Rough figures, taken from calculations and perturbed at random

zinc-blende Si0.5Ge0.5, nearest-neighbor C_Si–H_i pair, alloy in an ordered configuration
functional: approximate DFT-HSE06
remark: C_Si–H_i(+1) can rearrange into a lower defect; C_Si–H_i can rearrange into a lower defect; C_Si(0) can rearrange into a lower defect
binding energy (positive if they attract) (C_Si(0) + H_i(+1) → C_Si–H_i(+1)): 1.37 eV

low quartz (silicon(IV) oxide), nearest-neighbor Sn_Si–v_Si pair
functional: approximate DFT-HSE06
remark: Sn_Si–v_Si(-4) may not be converged; Sn_Si–v_Si can rearrange into a lower defect; v_Si(-4) may not be converged
binding energy (positive if they attract) (Sn_Si(0) + v_Si(-4) → Sn_Si–v_Si(-4)): 2.05 eV